Surrogate-model predictions

formula & space group & system & theory & result \\
\hline
alpha-Al2O3 & R-3c & Fe on Al's site next to P on Al's site & ML-estimated HSE06 & binding energy (positive if they attract) (Fe_Al(-2) + P_Al(-4) → Fe_Al–P_Al(-6)) -0.68 eV \\
β-Si3N4 & - & complex of a C_Si substitution and a Li atom at an interstitial site & estimated HSE06 & neutral binding energy 2.87 eV \\
bulk hexagonal BN & - & Cd_B-V_N pair & ML-estimated HSE06 & equilibrium binding energy at the conduction band's bottom 2.73 eV \\
4H-SiC & - & nearest-neighbour configuration of the F-on-C substitution and the C_i defect & ML-estimated HSE06 & binding energy of the pair in charge state +2 2.88 eV \\